{"formula": "Ta host with As solute at T = 900 K", "xc": "ML-r2SCAN", "Gibbs free energy of grain boundary segregation [eV]": -1.42}
{"formula": "Ag host with Bi solute at T = 750 K", "xc": "ML-r2SCAN", "Gibbs free energy of grain boundary segregation [eV]": -0.31}
{"formula": "Co host with Ge solute at T = 550 K", "xc": "ML-r2SCAN", "Gibbs free energy of grain boundary segregation [eV]": -0.33}
{"formula": "W host with Tc solute at T = 600 K", "xc": "ML-r2SCAN", "Gibbs free energy of grain boundary segregation [eV]": -0.63}
{"formula": "H in Pd at 900 K", "xc": "ML-r2SCAN", "Gibbs free energy of grain boundary segregation [eV]": -0.10}
{"formula": "Se in Ag at 650 K", "xc": "ML-r2SCAN", "Gibbs free energy of grain boundary segregation [eV]": -0.32}
{"formula": "Ag host with Cl solute at T = 650 K", "xc": "ML-r2SCAN", "Gibbs free energy of grain boundary segregation [eV]": -0.49}
{"formula": "Pt in Au at 600 K", "xc": "ML-r2SCAN", "Gibbs free energy of grain boundary segregation [eV]": -0.06}
{"formula": "Cd in Al at 800 K", "xc": "ML-r2SCAN", "Gibbs free energy of grain boundary segregation [eV]": -0.37}
{"formula": "Co in Ru at 600 K", "xc": "ML-r2SCAN", "Gibbs free energy of grain boundary segregation [eV]": -0.33}
{"formula": "Ca in an hcp Co matrix (T = 550 K)", "xc": "ML-r2SCAN", "Gibbs free energy of grain boundary segregation [eV]": -1.38}
{"formula": "Tl in Cu at 400 K", "xc": "ML-r2SCAN", "Gibbs free energy of grain boundary segregation [eV]": -0.77}
{"formula": "K in Ni at 550 K", "xc": "ML-r2SCAN", "Gibbs free energy of grain boundary segregation [eV]": -2.01}
{"formula": "Nb in Ti at 700 K", "xc": "ML-r2SCAN", "Gibbs free energy of grain boundary segregation [eV]": -0.26}
{"formula": "Ru host with Ti solute at T = 600 K", "xc": "ML-r2SCAN", "Gibbs free energy of grain boundary segregation [eV]": -0.28}
{"formula": "Al host with V solute at T = 600 K", "xc": "ML-r2SCAN", "Gibbs free energy of grain boundary segregation [eV]": -0.22}
{"formula": "Ru host with Se solute at T = 500 K", "xc": "ML-r2SCAN", "Gibbs free energy of grain boundary segregation [eV]": -1.25}
{"formula": "Cu host with Be solute at T = 900 K", "xc": "ML-r2SCAN", "Gibbs free energy of grain boundary segregation [eV]": -0.39}
{"formula": "Rh host with La solute at T = 450 K", "xc": "ML-r2SCAN", "Gibbs free energy of grain boundary segregation [eV]": -1.81}
{"formula": "Hg in an hcp Co matrix (T = 650 K)", "xc": "ML-r2SCAN", "Gibbs free energy of grain boundary segregation [eV]": -0.63}
{"formula": "Ir host with V solute at T = 600 K", "xc": "ML-r2SCAN", "Gibbs free energy of grain boundary segregation [eV]": -0.14}
{"formula": "Cu host with Te solute at T = 650 K", "xc": "ML-r2SCAN", "Gibbs free energy of grain boundary segregation [eV]": -0.94}
{"formula": "Co host with O solute at T = 550 K", "xc": "ML-r2SCAN", "Gibbs free energy of grain boundary segregation [eV]": -1.04}
{"formula": "Ni host with Cd solute at T = 700 K", "xc": "ML-r2SCAN", "Gibbs free energy of grain boundary segregation [eV]": -0.72}
{"formula": "Tc in Cu at 650 K", "xc": "ML-r2SCAN", "Gibbs free energy of grain boundary segregation [eV]": -0.30}
{"formula": "Ag host with H solute at T = 600 K", "xc": "ML-r2SCAN", "Gibbs free energy of grain boundary segregation [eV]": 0.00}
{"formula": "Al host with Zn solute at T = 700 K", "xc": "ML-r2SCAN", "Gibbs free energy of grain boundary segregation [eV]": -0.16}
{"formula": "Cu host with Au solute at T = 400 K", "xc": "ML-r2SCAN", "Gibbs free energy of grain boundary segregation [eV]": -0.34}
{"formula": "N in an hcp Co matrix (T = 650 K)", "xc": "ML-r2SCAN", "Gibbs free energy of grain boundary segregation [eV]": -0.51}
{"formula": "Fe in W at 900 K", "xc": "ML-r2SCAN", "Gibbs free energy of grain boundary segregation [eV]": -0.88}
{"formula": "Ru host with P solute at T = 500 K", "xc": "ML-r2SCAN", "Gibbs free energy of grain boundary segregation [eV]": -1.42}
{"formula": "Ni host with I solute at T = 650 K", "xc": "ML-r2SCAN", "Gibbs free energy of grain boundary segregation [eV]": -1.32}